All values below are estimates from a machine-learned model of what the named method would give, not calculations or measurements. Some random noise has been added.

If you need the pair binding strength (energy by which the neutral pair lies below its separate neutral constituents) for Re on a host lattice site as a nearest neighbour of Y on a host lattice site in germanium, estimated HSE06 gives 1.73 eV.
In estimated HSE06, the pair stabilization energy (energy saved by combining two neutral defects into a neutral complex) associated with SiGe, ordered as zinc blende (the real alloy is random) with one Pd atom in an interstitial position sitting right next to an extra Pd atom between lattice sites is about 0.96 eV.
This section concerns Co at a site normally held by Si and a single N interstitial on neighbouring sites in Si (Fd-3m), whose neutral complex binding energy in estimated HSE06 is 1.43 eV.
For the binding energy (energy released when two neutral defects form a neutral pair) for a pair of adjacent defects in SiGe (F-43m) comprising the As_Ge substitutional defect and F at an interstitial site, the estimated HSE06 value is 1.4 eV.
The entry for substitutional Br on the Si site immediately neighbouring Be at a site normally held by Ge in SiGe (remark: all defects neutral) records the estimated HSE06 pair binding energy as about 2.59 eV.
Estimated HSE06 puts the binding energy (energy released when two neutral defects form a neutral pair) for the F_Ge substitutional defect next to Ag at a site normally held by Ge in SiGe, ordered as zinc blende (the real alloy is random) at 1.8 eV.
Within estimated HSE06, the pairing energy (isolated neutral defects minus neutral pair, positive if bound) for the P_Ge substitutional defect adjacent to a single Re atom replacing Si in SiGe, ordered as zinc blende (the real alloy is random) comes to 2.22 eV.
The entry for a complex of one vacancy and two As and one B on adjoining lattice sites in Ge (Fd-3m) (remark: all defects neutral) records the estimated HSE06 total cluster binding energy as 3.44 eV.
For Si containing an interstitial Na atom attached to a dopant-vacancy complex of composition CV (remark: all defects neutral), the estimated HSE06 binding energy of the added interstitial is 3.5 eV.
Estimated HSE06 puts the capture energy (drop in energy on adding one neutral interstitial to the neutral cluster) for the complex formed when an extra Cr atom between lattice sites joins a vacancy with four S on neighbouring lattice sites in Ge at about 1.7 eV.
Using estimated HSE06, we find that the full dissociation energy (cost of separating the cluster into a vacancy and individual dopants, all neutral) for the vacancy-dopant cluster SiAs2V in germanium is 3.0 eV.
For one Nb atom in an interstitial position bound to a vacancy whose nearest neighbours include four C in germanium, estimated HSE06 gives the interstitial binding energy (relative to the existing neutral cluster and a distant neutral interstitial, positive if bound) as 5.0 eV.
For a vacancy whose nearest neighbours include two Be in silicon with an extra Cl atom between lattice sites attached (remark: all defects neutral), the binding energy of the added interstitial at the estimated HSE06 level of theory is 4.5 eV.
If estimated HSE06 is used for Ta on a host lattice site directly beside one Na atom in an interstitial position in silicon, the resulting pair dissociation energy (energy needed to split the neutral pair into isolated neutral defects) is 1.5 eV.
The estimated HSE06 data give the interstitial trapping energy (energy before capture minus energy after, neutral charge states throughout) for an interstitial C atom added to a complex of one vacancy and one N on adjoining lattice sites in germanium as about 3.6 eV.
Next is a complex of Mg substituting for Ge and an interstitial O atom at nearest-neighbour separation in SiGe, ordered as zinc blende (the real alloy is random) (remark: all defects neutral), where estimated HSE06 puts the pairwise binding energy at 2.1 eV.
Density functional theory with estimated HSE06 puts the binding energy (neutral pair relative to its separate neutral parts, positive if bound) for substitutional N with one Al atom in an interstitial position as its nearest neighbour in silicon at 3.62 eV.
When a complex of H at a site normally held by Si and vanadium at an interstitial site at nearest-neighbour separation in SiGe, ordered as zinc blende (the real alloy is random) is treated with estimated HSE06, the pair binding strength (energy by which the neutral pair lies below its separate neutral constituents) is 2.25 eV.
